Machine-learning estimates, not calculations

* CoGe(001)/Gd₂BiO₂(001) junction: ML-estimated r2SCAN+rVV10 work of separation 2.7 J/m²
* Pnma IrGe(011) on R-3m Sr3P2O8(01-12): ML-estimated r2SCAN+rVV10 (remark: this method failed a lab check: work of separation) work of separation 1.1 J/m²
* Ti₃AlN(110)/NbIr(100) junction: ML-estimated r2SCAN+rVV10 work of separation 5.7 J/m²
* MnPt(101)/Ag₂O(110) junction: ML-estimated r2SCAN+rVV10 (remark: this method failed a lab check: work of separation) work of separation 2.6 J/m²
* P4/nmm BaHfN2(001) on Pc Ag2ZnSiS4(010): ML-estimated r2SCAN+rVV10 work of separation 0.8 J/m²
* NbSe₃(001)/Pd(100) junction: ML-estimated r2SCAN+rVV10 work of separation 1.9 J/m²
* Cmcm SrSn(001) on Fm-3m CoSi2(111): ML-estimated r2SCAN+rVV10 work of separation 1.6 J/m²
* NbRuSb(110)/GaP(110) junction: ML-estimated r2SCAN+rVV10 work of separation 1.7 J/m²
* Ag(111)/NiSi₂(110) junction: ML-estimated r2SCAN+rVV10 work of separation 2 J/m²
* SrMg(110)/cubic CdS(110) junction: ML-estimated r2SCAN+rVV10 (remark: this method failed a lab check: work of separation) work of separation 1.7 J/m²
* YPd₃(111)/RuAl(100) junction: ML-estimated r2SCAN+rVV10 work of separation 3.7 J/m²
* Nb(111)/NbAs(103) junction: ML-estimated r2SCAN+rVV10 work of separation 3.2 J/m²
* P63/mmc Co(0001) on Pa-3 PdAs2(100): ML-estimated r2SCAN+rVV10 work of separation 2.5 J/m²
* ZrGe(001)/Cr(100) junction: ML-estimated r2SCAN+rVV10 work of separation 2.4 J/m²
* Os(0001)/BeS(110) junction: ML-estimated r2SCAN+rVV10 (remark: this method failed a lab check: work of separation) work of separation 1.6 J/m²
* BeSe(110)/cubic C(110) junction: ML-estimated r2SCAN+rVV10 work of separation 1.2 J/m²